{"formula": "Al2Cu4Sr3", "sg": "No. 12", "xc": "ML-r2SCAN", "predicted band gap [eV]": 0.00}
{"formula": "RhGdTe", "sg": "No. 216", "xc": "ML-HSE06", "predicted band gap [eV]": 0.82}
{"formula": "GeV2F12", "sg": "No. 148", "xc": "ML-r2SCAN+U+rVV10", "effective mass of electrons [m₀]": 21.9}
{"formula": "V3Sb(PO4)6", "sg": "P1", "xc": "ML-r2SCAN+rVV10", "bulk modulus B0 [GPa]": 65}
{"formula": "scandium barium oxide glass (Sc0.74Ba0.26O1.37)", "xc": "ML-r2SCAN+rVV10", "remark": "a learned potential made the glass", "density [g/cc]": 4.37}
{"formula": "Al2GaCoO6", "sg": "No. 7", "xc": "ML-r2SCAN", "predicted band gap [eV]": 1.90}
{"formula": "β-Al0.25In0.5Ga1.25O3/β-In0.5Ga1.5O3 on β-In0.25Ga1.75O3(−201)", "xc": "an ML model of a dielectric-dependent hybrid+SOC", "remark": "this method failed a lab check", "barrier height for electrons going from β-Al0.25In0.5Ga1.25O3 to β-In0.5Ga1.5O3 [eV]": -0.13}
{"formula": "FrNH2SO3", "sg": "No. 62", "xc": "ML-HSE06", "predicted band gap [eV]": 6.79}
{"formula": "lead silicon zirconium aluminum oxide glass (Pb0.63Si0.16Zr0.1Al0.11O1.315)", "xc": "ML-r2SCAN+rVV10", "remark": "a learned potential made the glass", "density [g/cc]": 6.81}
{"formula": "NaSr2ScTe4", "sg": "Cm", "case": "(001) surface", "xc": "ML-r2SCAN+rVV10", "ionization potential [eV]": 3.76}
{"formula": "Ag4TlS3", "sg": "No. 123", "case": "neutral S-site vacancy, S-rich", "xc": "ML-r2SCAN", "formation enthalpy [eV]": 0.67}
{"formula": "Ac6TeSe2", "sg": "No. 123", "xc": "ML-PBEsol", "bulk modulus B0 [GPa]": 43.1}
{"formula": "Te-Ge-Sb-As glass (29 at.% Ge, 18 at.% Sb and 16 at.% As, balance Te)", "xc": "an ML model of a learned potential", "density [g/cc]": 5.49}
{"formula": "Cu2Fe3NbBr6O24", "sg": "No. 1", "xc": "ML-r2SCAN+U", "predicted band gap [eV]": 1.08}
{"formula": "GaBa2SbO5", "sg": "No. 36", "xc": "ML-r2SCANh", "predicted band gap [eV]": 3.40}
{"formula": "Te-B glass (16 at.% B, balance Te)", "xc": "ML-r2SCAN+rVV10", "remark": "a learned potential made the glass", "ΔEf [eV atom⁻¹]": 0.08}